These calculated values have been blurred a little, so none is exact

approximate HSE06 predicts that Mg at a Hf site beside a C_O substitution in monoclinic HfO2 (P21/c) (remark: the host may rearrange around C_O–Mg_Hf(+4); C_O–Mg_Hf(+4) may not be converged; the host may rearrange around C_O(+6); C_O(+6) may not be converged) has an energy gain upon C_O(+6) + Mg_Hf(-2) → C_O–Mg_Hf(+4) of 3.79 eV.
approximate HSE06 predicts that the Ga vacancy next to one C atom in place of a host N atom in wurtzite GaN (remark: C_N–v_Ga(+4) can rearrange into a lower defect; C_N–v_Ga can rearrange into a lower defect; the host may rearrange around C_N(+3)) has a Fermi-level-dependent binding energy at the valence band's top of 6.12 eV.